Estimated by a model fitted to DFT

At the ML-estimated r2SCAN+rVV10 level, the Pd3S(001)/CuAlS2(110) interface (remark: this method failed a lab check: work of separation) shows an ideal work of separation (W_sep) of 1.29 J m⁻².
At the ML-estimated r2SCAN+rVV10 level, the Mg3Sb2(0001)/MgI2(01-11) interface shows an ideal work of separation (W_sep) of 0.44 J m⁻².